Estimates for ideal, clean interfaces

P6_3/mmc Zn (0001)/Cmcm YGe (111) interface by surrogate r2SCAN+rVV10 → interfacial work of separation 1.52 J/m2
P6_3/mmc Nb2AlC (0001)/F-43m SiC (110) interface by surrogate r2SCAN+rVV10 (remark: this method failed a lab check: work of separation) → interfacial work of separation 4.38 J/m2